Properties predicted by machine learning

At the ML-r2SCAN level, Rh<sub>3</sub>ScO<sub>6</sub> (Cmmm) shows a plasma frequency of 2.30 eV. According to ML-r2SCAN, Y<sub>14</sub>Ti<sub>7</sub>Si<sub>18</sub>Ru<sub>7</sub>Rh<sub>5</sub> (R-3m) has a plasma frequency of 1.70 eV. At the ML-r2SCAN level, ordered Au<sub>3</sub>Ga<sub>0.5</sub>Al<sub>1.5</sub> (P2<sub>1</sub>/m) shows a plasma frequency of 5.32 eV. At the ML-r2SCAN level, NiRh<sub>2</sub>ZrS<sub>5</sub> (Cmc2<sub>1</sub>) shows a plasma frequency of 1.00 eV. At the ML-r2SCAN level, Sr<sub>3</sub>Ca<sub>3</sub>La<sub>2</sub>ScFeRh<sub>5</sub> (Amm2) shows a plasma frequency of 1.69 eV. At the ML-r2SCAN level, Ti<sub>11</sub>Co<sub>4</sub>Al<sub>9</sub> (Cmmm) shows a plasma frequency of 1.89 eV. At the ML-r2SCAN, from the Fermi surface level, Yb<sub>3</sub>SiS<sub>2</sub> (Immm) shows a mean intraband plasma frequency of 1.97 eV. According to ML-r2SCAN, TiRhNiIn (F-43m) has a plasma frequency of 2.10 eV. According to ML-r2SCAN, MgCu<sub>3</sub>Au<sub>3</sub> (R-3) has a plasma frequency of 6.43 eV. At the ML-r2SCAN level, Y2MgSc4AlC5 (P2/m) shows a plasma frequency of 2.43 eV. According to ML-r2SCAN, Mn20Co59 (I-4) has a plasma frequency of 3.47 eV. At the ML-r2SCAN level, Sr2AlIr3PtO13 (P-1) shows a plasma frequency of 0.77 eV.